Machine-learning estimates, not calculations

compound, functional, work per unit area to separate the interface into two free surfaces [J/m2]
Pm-3m Sc3InN(110) on P3121 IrGe4(0001), ML-predicted r2SCAN+rVV10, 2.7
cubic RuSi(100)/cubic OsSi(110) junction, ML-predicted r2SCAN+rVV10, 3.9
tetragonal Nb5Ge3(101)/hexagonal BaAg5(0001) junction, ML-predicted r2SCAN+rVV10, 2.2
hexagonal Os(10-11)/monoclinic TaTe2(20-1) junction, ML-predicted r2SCAN+rVV10, 1.8